crystal & functional & remark & n-type Schottky barrier height [eV] \\
\hline
La4Rh3 on AlGaN2(0001) & ML-r2SCAN with HSE06 band edges & this method failed a lab check & 0.9 \\
ScGa/ZnS (110) interface & ML-r2SCAN with HSE06 band edges & this method failed a lab check & 0.9 \\
Pt3Zn/3C-SiC (001) interface & ML-r2SCAN with HSE06 band edges & this method failed a lab check & 0.7 \\
Nb3Pt/O-terminated diamond (111) interface & ML-r2SCAN with HSE06 band edges & this method failed a lab check & 3.5 \\
Zr3Au/6H-SiC (000-1) interface & ML-r2SCAN with HSE06 band edges & this method failed a lab check & 0.9 \\
GdSi2 on GaN(0001) & ML-r2SCAN with HSE06 band edges & this method failed a lab check; 4f levels left out & 0.5 \\
VGe2/AlGaN2 (000-1) interface & ML-r2SCAN with HSE06 band edges & this method failed a lab check & 1.7 \\
LaGe/6H-SiC (000-1) interface & ML-r2SCAN with HSE06 band edges & this method failed a lab check & 2.0 \\
TaPt2/InAlAs2 (001) interface & ML-r2SCAN with HSE06 band edges & this method failed a lab check & 0.6 \\
Ti2Cu3/Si (001) interface & ML-r2SCAN with HSE06 band edges & this method failed a lab check & 0.3 \\
ZrGa2/Si (001) interface, with La segregation & ML-r2SCAN with HSE06 band edges & this method failed a lab check & 0.2 \\
V2Ga5 on CdSe(000-1) & ML-r2SCAN with HSE06 band edges & this method failed a lab check & 0.0 \\